Q: What does ML-r2SCAN meta-GGA give for the (111) surface plane of MnMoSc2 [P4mm, No. 99]?
A: The vacuum work function is 3.5 eV.

Task: estimate the ML-DFT (PBEsol) result for the (001) surface plane of AuFeHIn [P4/nmm, No. 129].
Answer: vacuum work function 4.6 eV

Task: estimate the ML-r2SCAN meta-GGA result for the (109) surface plane of LiPd3Sc4 [I4/mmm, No. 139].
Answer: vacuum work function 3.5 eV

Q: What does ML-r2SCAN meta-GGA give for the (101) surface of ZrPt2 [I4/mmm]?
A: The vacuum work function is 4.7 eV.